These notes report only estimates from a machine-learned model of what the named methods would give, not calculations or measurements. Some random noise has been added.

The ML-estimated HSE06 functional places the total neutral-cluster binding energy for a vacancy with two Si and two P on neighbouring lattice sites in Ge (Fd-3m) at 2.51 eV.
Going by ML-estimated HSE06, the pair dissociation energy (energy needed to split the neutral pair into isolated neutral defects) for the first-neighbour pair formed by Hf substituting for Ge and Cu on the Ge sublattice in Ge should be 1.1 eV.
This section concerns one Na atom in an interstitial position attached to a monovacancy with two Mg substituted in its first shell in Ge (Fd-3m), whose interstitial binding energy (relative to the existing neutral cluster and a distant neutral interstitial, positive if bound) in ML-estimated HSE06 is about 1.7 eV.
The ML-estimated HSE06 value of the defect-defect binding energy for Fe on the Si sublattice in the first coordination shell of Ni at a site normally held by Si in SiGe, ordered as zinc blende (the real alloy is random) (remark: all defects neutral) is 0.4 eV.
